Surrogate-model predictions

At the ML-r²SCAN level, Mo interstitial migration in ordered zinc-blende InGaAs2 in No. 115 (q=+1) shows a migration barrier of 0.66 eV. At the surrogate HSE level, the (Hf(B) + Li(B)) complex in BN in No. 216 (remark: shallow levels aren't counted) shows a (+/0) CTL above the VBM of 0.84 eV. According to estimated HSE, the (Mn(Ga) + W(Ga)) complex in wurtzite GaN has a complex binding energy (positive = bound) for EF = Ev + Eg/2 of 1.27 eV. At the ML-HSE level, the (C(Hf) + Li(Hf)) complex in monoclinic HfO2 in No. 14 shows a complex binding energy (positive = bound) for (C(Hf)–Li(Hf))^7- formed from C(Hf)^4- + Li(Hf)^3- of -1.56 eV. At the ML-HSE level, the (Al(In) + Ta(Ga)) complex in InGaZnO4 in No. 10 (ordered alloy) shows a complex binding energy (positive = bound) for neutral defects of 0.11 eV. According to ML-estimated HSE, the (S(Si) + Na(i)) complex in diamond cubic Si in No. 227 (remark: shallow levels aren't counted) has a (+/0) CTL above the VBM of 1.04 eV. At the estimated HSE level, Be on C's site next to interstitial N in C in Fd-3m shows a complex binding energy (positive = bound) for (Be(C)–N(i))^2- formed from Be(C)^2- + N(i)^0 of 0.78 eV. At the ML-predicted HSE level, the (N(O) + N(i)) complex in wurtzite ZnO (remark: shallow levels aren't counted) shows a (3+/2+) CTL above the VBM of 0.24 eV. According to surrogate HSE, the (Cu(Mo) + Ti(Mo)) complex in 2H-MoS2 in No. 194 has a complex binding energy (positive = bound) for n-type limit, EF = Ec of -1.23 eV. At the ML-estimated HSE level, the (Ba(In) + P(In)) complex in cubic InP in No. 216 (remark: shallow levels aren't counted) shows a (0/-) CTL above the VBM of 1.3 eV. At the surrogate HSE level, the (La(Zr) + Zn(Hf)) complex in HfZrO4 in No. 7 (ordered alloy) (remark: shallow levels aren't counted) shows a (+/0) CTL above the VBM of 0.57 eV. According to surrogate HSE, the (Va(Ti) + Li(i)) complex in tetragonal SrTiO3 in No. 140 has a complex binding energy (positive = bound) for Fermi level at the host's own trapped hole's level of 0.9 eV. At the estimated HSE level, Se on O's site next to interstitial Ni in monoclinic ZrO2 in P21/c shows a complex binding energy (positive = bound) for (Se(O)–Ni(i))^2+ formed from Se(O)^0 + Ni(i)^2+ of 0.56 eV. According to ML-HSE, the (Mo(Al) + Zn(Al)) complex in wurtzite AlN in No. 186 has a complex binding energy (positive = bound) for (Mo(Al)–Zn(Al))^2- formed from Mo(Al)^- + Zn(Al)^- of -0.4 eV. At the estimated HSE level, the (Va(As) + Va(As)) complex in B3 AlAs shows a complex binding energy (positive = bound) for neutral defects of 1.3 eV. According to ML-estimated HSE, Mg on Ge's site next to interstitial O in diamond-cubic Ge in Fd-3m has a complex binding energy (positive = bound) for (Mg(Ge)–O(i))^0 formed from Mg(Ge)^2- + O(i)^0 + 2 h⁺ of 0.51 eV.